Surrogate-model predictions for known or invented materials (not first-principles results)

crystal	symmetry	theory	remark	result
Rh₂Th₈Zn	C2/m	ML-r²SCAN	-	free-carrier plasma frequency 2.73 eV
monolayer SnSe on graphite	-	ML-r2SCAN+rVV10 with HSE06 band edges	this method failed a lab check	n-SBH 1.34 eV